## AlAs(001)–ScGa2 interface
ML-r2SCAN with HSE06 band edges results
remark: this method failed a lab check
Ec − EF at the interface: 0.6 eV

## a-SiO2/a-HfO2 (oxide layer: 75% Y + 25% Rb)
ML-r²SCAN results
remark: a learned potential made the glass; this method failed a lab check; the HfO2 is largely crystalline
shift in threshold voltage: -0.87 V

## Zn(0001) on NbC(001) (rock salt structure)
ML-r2SCAN+rVV10 results
remark: this method failed a lab check
work of separation W_sep: 1.3 J/m^2

## NiAl(110) contact to monolayer MoSi2N4
ML-r2SCAN+rVV10 results
work of separation without relaxation: 0.3 J/m^2

## interface of In0.75Al0.1875Ga0.0625As0.75Sb0.25 with In0.1875Al0.75Ga0.0625As0.875Sb0.125 on In0.125Al0.875Sb(001)
ML-HSE06 + SOC results
remark: this method failed a lab check
ΔEc (second layer relative to the first layer): 0.6 eV

## Mo2Nb6Ti in C2/m, no. 12, (10-1) surface
ML-r²SCAN results
ΔE_H2O* (r2SCAN): -0.9 eV

## PdNi3Mg6Nd2 in P-1, no. 2, (Mg_Pd + Pd_Mg) defect complex, charge: 0
ML-r²SCAN results
antisite pair formation energy (nearby sites): 0.8 eV

## RuCaF6 in R-3, no. 148
ML-r²SCAN results
effective mass of electrons: 22 m0

## monolayer PbI2 on Au(110)
ML-r2SCAN+rVV10 with HSE06 band edges results
remark: this method failed a lab check
Ec − EF at the interface: 0.1 eV

## PdRh4La2Ge3 in P-4m2, no. 115
ML-r²SCAN results
modulus of elasticity in shear: 41 GPa

## rhombohedral CaSnO3(10-14)/cubic CeO2(110) interface
ML-r2SCAN+rVV10 with HSE06 band edges results
ΔEv (film relative to the substrate): -0.4 eV

## NpPb3Li2S6 in C2/m, no. 12
ML-r²SCAN results
estimated VBM–CBM gap: 1.2 eV

## SmFeSi in P4/nmm, neutral Sm vacancy, Sm-rich
ML-r²SCAN results
defect formation enthalpy ΔHf: 3.3 eV

## MgY3N2 in P63/mmc, no. 194
ML-r²SCAN results
ħω_p: 2.8 eV

## Rb9Sm3Sc3Ga5O21 in Ia-3d
ML-r²SCAN results
modulus of elasticity in shear: 52 GPa

## BiCuS2 in C2/c, no. 15
ML-r²SCAN results
static dielectric constant κ: 30